Ge2O3 (No. 148), F_O / ML-r2SCAN+rVV10 with HSE06 band edges (remark: further charges may be stable) / donor level (+/0) above Ev: 2.14 eV
C (P63/mmc), dilute Sn solute / ML-r2SCAN+rVV10 / solution energy relative to the elemental solute: 7.28 eV